Estimated by a model fitted to DFT

- periclase (MgO), Zn-Na pair (Zn_Mg–Na_i): ML-estimated HSE06 (remark: shallow levels aren't counted) double donor level (+2/+1) above Ev 0.52 eV
- InGaZnO4 (space group P2/m), Br on O's site next to Y on Ga's site, an ordered alloy: ML-predicted HSE06 (remark: shallow levels aren't counted) double donor level (+2/+1) above Ev 0.29 eV
- ferroelectric orthorhombic HfO2, Na-W pair (NaHf–WHf): estimated HSE06 (remark: shallow levels aren't counted) double acceptor level (-1/-2) below Ec 2.45 eV
- wurtzite GaN (space group P63mc), Ge-Re pair (GeGa–ReGa): estimated HSE06 Eb for (Ge_Ga-Re_Ga)^{+4} from Ge_Ga^{+1} + Re_Ga^{+3} (positive means attraction) -1.48 eV